Surrogate-model predictions

| Crystal | Symmetry | Case | Method | Remark | Result |
|---|---|---|---|---|---|
| anatase TiO2 | I41/amd | W on Ti's site next to interstitial vanadium (V, which isn't a vacancy) | surrogate HSE06 | - | binding energy (positive if they attract) (W_Ti(0) + vanadium_i(0) → W_Ti–vanadium_i(0)) 0.42 eV |
| monoclinic Ga2O3 | - | nearest-neighbor pair of Mo on the Ga site and an In atom occupying a Ga site | ML-HSE06 | shallow levels aren't counted | thermodynamic +1/0 level above the valence band 3.14 eV |
| wurtzite GaN | - | Li substituting for Ga paired with a Cl atom at an interstitial site | estimated HSE06 | - | Fermi-level-dependent binding energy at the conduction band's bottom 1 eV |
| zinc-blende GaAs | F-43m | complex of a F_As substitution and a Zr atom occupying a Ga site | estimated HSE06 | - | binding energy with pair and constituents neutral 1.01 eV |
| α-quartz SiO2 | - | Y in interstitial configuration, q = +1 | surrogate r2SCAN | - | migration barrier 0.55 eV |
| α-Al2O3 | - | W on the Al sublattice as a nearest neighbour of a vacancy left by a missing O atom | ML-predicted HSE06 | - | binding energy (positive if they attract) (W_Al(-2) + v_O(-1) → W_Al–v_O(-3)) 3.04 eV |
| m-HfO2 | - | substitutional Mo on the Hf sublattice next to Sr in place of one Hf atom | ML-predicted HSE06 | shallow levels aren't counted | -1/-2 ionization level above the VBM 3.75 eV |
| diamond | - | vacancy-assisted Mg on C sites (with V_C) in charge state -1 | surrogate r2SCAN | - | activation energy for migration 8.28 eV |